Crystal  Theory  Remark  Interface separation energy [J m-2]
cubic KCl(100) covered by tetragonal LaCuOSe(101)  ML-r²SCAN+rVV10  this method failed a lab check  0.5
P-3m1 CaMg2As2(10-11) on R3m InSe(0001)  ML-r²SCAN+rVV10  this method failed a lab check  0.3
orthorhombic Ta3I7(001) covered by monoclinic HfS3(001)  ML-r²SCAN+rVV10  this method failed a lab check  0.2
cubic MgSe(100) covered by cubic SrO(100)  ML-r²SCAN+rVV10  this method failed a lab check  0.6
InSe(0001) (P63/mmc) covered by hexagonal Pr(0001)  ML-r²SCAN+rVV10  this method failed a lab check  1.9
SiO2(001) (I-42d) covered by tetragonal Y2BiO2(101)  ML-r²SCAN+rVV10  this method failed a lab check  2.1
I4/mcm TiSb2(110) on I4/mmm CsAuCl3(112)  ML-r²SCAN+rVV10  this method failed a lab check  1.4
cubic Ge(110) covered by cubic CuCl(110), fit 2  ML-r²SCAN+rVV10  this method failed a lab check  1.0